ML-r2SCAN with HSE06 band edges gives Sb on the La site in LaCa2SbO6 (R-3) (optimal growth conditions for forming the defect) (remark: further charges may be stable) a formation energy in the 0 charge state with the Fermi level at the valence band maximum of 1.01 eV.
ML-r2SCAN with HSE06 band edges predicts that N on O's site in BaTa2O6 (Pbam) (in the growth that favours it most) (remark: further charges may be stable) has a formation energy in the 0 charge state with the Fermi level at the valence band maximum of 2.28 eV.
ML-r2SCAN with HSE06 band edges gives Y at the Mg position in dimagnesium carbide (Mg2C) (Fm-3m) (optimal growth conditions for forming the defect) (remark: further charges may be stable) a formation energy in the 0 charge state with the Fermi level at the valence band maximum of 1.16 eV.
ML-r2SCAN with HSE06 band edges predicts that F at the O position in TmRbO2 (R-3m) (optimal growth conditions for forming the defect) (remark: further charges may be stable) has a formation energy in the 0 charge state with the Fermi level at the valence band maximum of 2.72 eV.
ML-r2SCAN with HSE06 band edges gives Y at the Ba position in Mg2BaAs2 (Pnma) (optimal growth conditions for forming the defect) (remark: further charges may be stable) a formation energy in the 0 charge state with the Fermi level at the valence band maximum of 1.24 eV.
ML-r2SCAN with HSE06 band edges gives a missing Zr atom in TiZr3Sn4O12 (P1) (optimal growth conditions for forming the defect) (remark: further charges may be stable) a formation energy in the 0 charge state with the Fermi level at the valence band maximum of 4.03 eV.
ML-r2SCAN with HSE06 band edges predicts that Sb on the Mg site in ordered Mg2.5Zn0.5Sb2 (I212121) (optimal growth conditions for forming the defect) (remark: further charges may be stable) has a formation energy in the 0 charge state with the Fermi level at the valence band maximum of 1.77 eV.
ML-r2SCAN with HSE06 band edges predicts that P vacancy in Sc3O3(PO4) (R3m) (in the growth that favours it most) (remark: further charges may be stable) has a formation energy in the 0 charge state with the Fermi level at the valence band maximum of 6.49 eV.